Rough figures, taken from calculations and perturbed at random.

For a Σ3 (110) twist grain boundary in Cu with a vacancy at the loose site, approximate r²SCAN (VASP, on a learned potential's structure, grain ang: 13.5, mesh ang: 32, relaxed ang: 10) gives the energy of segregation per defect as 0.25 eV.
For a 2-fold supercell of the second variant of the (10-14) grain boundary in ruthenium with the atom at its most crowded site removed, the energy of segregation per defect expected from approximate r2SCAN meta-GGA is about -2.3 eV.
For a Σ = 9 (221) grain boundary in Rh with solute C in interstitial void 1, the energy of segregation per defect expected from approximate r2SCAN meta-GGA is about -0.12 eV.
Entry for a (10-11) grain boundary of ruthenium whose interstitial holes 1 and 3 are both filled by C: approximate r²SCAN (Ansatz, relaxing) energy of segregation per defect = about -0.4 eV.
Using approximate r2SCAN meta-GGA, we find that the energy of segregation per defect for a (11-24) grain boundary of ruthenium whose interstitial holes 1 and 2 are both filled by B is -2.77 eV.
